In what follows, the ML-estimated highest optical phonon frequency of YLiCs2F6 (Fm-3m, cubic) is taken as 50.2 meV. In what follows, the ML-estimated highest optical phonon frequency of SrGa is taken as 21.8 meV.